README: all listed values are machine-learned estimates of what the stated method would give and should not be cited as calculations or measurements. Some random noise has been added.

The short answer is that the ML-estimated DFT-HSE06 binding energy (positive if they attract) (between neutral defects) for Fe on Si's site next to interstitial Cr in α-quartz SiO2 (P3221) is about 7.0 eV.
Using ML-estimated DFT-HSE06, we find that the binding energy (positive if they attract) (between neutral defects) for a pair made of the Co interstitial and the Co interstitial (Coᵢ–Coᵢ) in ZB InP is 1.3 eV.
ML-estimated DFT-HSE06 predicts the pair binding energy (energy released on pairing) for neutral defects for Se on O's site next to interstitial Fe in anatase TiO2 (I41/amd) to be 0.20 eV.
When Ba substituting for Mo and Sb at a site normally held by S side by side in MoS2 monolayer is treated with ML-estimated DFT-HSE06, the association energy (energy released on pairing, with all species neutral) is 0.4 eV.
We report the ML-estimated DFT-HSE06 binding energy (neutral pair from neutral constituents, positive if bound) for the Cl_{O}–Te_{O} pair in orthorhombic Si2N2O (Cmc21) as about -0.2 eV.
